Estimates for ideal, clean interfaces

compound, theory, remark, W_sep [J/m^2]
Ni₂Ge(001) on a Li(110) substrate, ML-estimated r2SCAN+rVV10, -, 2.44
KMgF₃(100) on an orthorhombic SrZrO₃(001) substrate, ML-estimated r2SCAN+rVV10, -, 1.24
hexagonal Co(0001) on a CaCN₂(01-12) substrate, ML-estimated r2SCAN+rVV10, this method failed a lab check: work of separation, 0.73
V(110) on a Ti₃Al(10-10) substrate, ML-estimated r2SCAN+rVV10, -, 4.5
P4/mmm CoPt(001) on P63/mmc NiAs(10-11), ML-estimated r2SCAN+rVV10, -, 4.26
LaCuO₂(11-20) on a RbLuO₂(10-14) substrate, ML-estimated r2SCAN+rVV10, -, 0.65
Na(110) on a ScVO₄(101) substrate, ML-estimated r2SCAN+rVV10, this method failed a lab check: work of separation, 1.3
Cmcm CaAg(001) on Fd-3m Ti2C(100), ML-estimated r2SCAN+rVV10, -, 1.81
Hf₂S(10-12) on a ZrN(100) substrate, ML-estimated r2SCAN+rVV10, -, 3.11
BeO(10-10) on a CaBr₂(010) substrate, ML-estimated r2SCAN+rVV10, -, 0.71
ZnGa₂Te₄(100) on a SrF₂(110) substrate, ML-estimated r2SCAN+rVV10, -, 0.18
NiB(111) on a Cu₂MgSiS₄(010) substrate, ML-estimated r2SCAN+rVV10, this method failed a lab check: work of separation, 0.92
WC(10-11) on a LuPd(110) substrate, ML-estimated r2SCAN+rVV10, -, 3.18
PrHg(111) on a trigonal SiO₂(10-10) substrate, ML-estimated r2SCAN+rVV10, this method failed a lab check: work of separation, 2.95
P212121 BeO2H2(011) on I4/mmm Bi2O2Se(112), ML-estimated r2SCAN+rVV10, -, 0.43
Pm-3m Cu3Au(100) on Pm-3m ErMg(111), ML-estimated r2SCAN+rVV10, -, 3.12